Compound, Space group, System, Theory, Remark, Result
S0.49Nb0.26Ge0.13As0.12 glass, -, -, ML-r2SCAN with HSE06's shift, a learned potential made the glass; this method failed a lab check, estimated optical gap E_opt from Tauc extrapolation 1.8 eV
Cs6Na2Ta3Ag2F22, Cm, -, ML-r2SCAN, -, estimated E_gap 0.4 eV
LiCa2Mg12Ni4AlO20, Cm, -, ML-r2SCAN+U, -, hole mass 4 m0
"HfSi/Al2O3 gate stack, with 4.5 interfacial O atoms per nm²", -, -, ML-r2SCAN, a learned potential made the glass; this method failed a lab check, effective work function (EWF) 4.1 eV
NbRh on AlSb(001), -, -, ML-r2SCAN with HSE06 band edges, this method failed a lab check, n-type Schottky barrier height 1.0 eV
Ni8AlSn4, R-3m, (11-20) surface plane, ML-r2SCAN, -, work function Φ 4.6 eV
Ca2Pd2Pt6P, Amm2, -, ML-r2SCAN, -, incompressibility 158 GPa
Mn2Fe3N3O2, R3, -, ML-r2SCAN, -, incompressibility 129 GPa
In0.1875Al0.8125Sb/InAs0.4375P0.375Sb0.1875 on In0.5Al0.5Sb(110), -, -, ML-HSE06 + spin-orbit coupling, this method failed a lab check, barrier height for electrons going from In0.1875Al0.8125Sb to InAs0.4375P0.375Sb0.1875 -1.5 eV
ZrCoHf2, I4/mmm, (112) surface plane, an ML model of the study of adsorption in HSE06+D4 (starting from r2SCAN's structures), -, HSE06-D4 adsorption energy of H2O -1.1 eV
amorphous Si67Zn33 oxide, -, -, ML-r2SCAN+rVV10, a learned potential made the glass, density (d) 3.0 g/cm³
glassy Fe0.82P0.12Co0.06, -, -, ML-r2SCAN, a learned potential made the glass; the modulus is about 15% above a fully relaxed glass's, modulus of elasticity 147 GPa